Estimates for ideal, clean interfaces

Within ML-r2SCAN+rVV10, sodium iodide (100) [Fm-3m] grown on LuNiSb(100) [F-43m] is found to have a work of separation of 0.95 J/m².

molybdenum(111) [Im-3m] grown on ScPd3(111) [Pm-3m] was studied in ML-r2SCAN+rVV10, where its work of separation equals 3.5 J/m².

Within ML-r2SCAN+rVV10, cesium lead chloride (110) [Pm-3m] grown on germanium(110) [Fd-3m] is found to have a work of separation of 0.52 J/m².

Fm-3m TiN(100) on Immm Rb2PtS2(011) was studied in ML-r2SCAN+rVV10 (remark: this method failed a lab check: work of separation), where its work of separation equals 0.48 J/m².

ScPdSb(110) [F-43m] grown on KPrS2(10-14) [R-3m] was studied in ML-r2SCAN+rVV10, where its work of separation equals 0.78 J/m².

Within ML-r2SCAN+rVV10, Fm-3m Rh(111) on Fd-3m ScNi2(111) is found to have a work of separation of 4.77 J/m².

terbium(10-11) [P6_3/mmc] grown on magnesium(10-10) [P6_3/mmc] was studied in ML-r2SCAN+rVV10, where its work of separation equals 1.77 J/m².

Within ML-r2SCAN+rVV10, nickel monosilicide (001) [Pnma] grown on SrNiF6(11-20) [R-3m] (remark: this method failed a lab check: work of separation) is found to have a work of separation of 3.21 J/m².

titanium silicon carbide (0001) [P6_3/mmc] grown on titanium aluminum carbide 312 (0001) [P6_3/mmc] was studied in ML-r2SCAN+rVV10, where its work of separation equals 5.87 J/m².

P6/mmm VB2(10-12) on P42/mnm GeO2(110) was studied in ML-r2SCAN+rVV10 (remark: this method failed a lab check: work of separation), where its work of separation equals 2.18 J/m².

Within ML-r2SCAN+rVV10, I-42m V3S(110) on P63/m PrBr3(11-20) (remark: this method failed a lab check: work of separation) is found to have a work of separation of 0.75 J/m².

Within ML-r2SCAN+rVV10, titanium hydride (101) [I4/mmm] grown on Ir3Si(001) [I4/mcm] is found to have a work of separation of 4.04 J/m².

Ti2InN(0001) [P6_3/mmc] grown on Mo2GaC(0001) [P6_3/mmc] was studied in ML-r2SCAN+rVV10, where its work of separation equals 6.21 J/m².

Within ML-r2SCAN+rVV10, tungsten(110) bonded to tungsten trioxide (010) (remark: this method failed a lab check: a work of adhesion's change between two substrates) is found to have a work of separation of 1.86 J/m².

Within ML-r2SCAN+rVV10, PrCd(111) [Pm-3m] grown on Ca3SnO(110) [Pm-3m] (remark: this method failed a lab check: work of separation) is found to have a work of separation of 1.39 J/m².

Within ML-r2SCAN+rVV10, Pm-3m K3OI(100) on Fm-3m NaI(100) is found to have a work of separation of 0.42 J/m².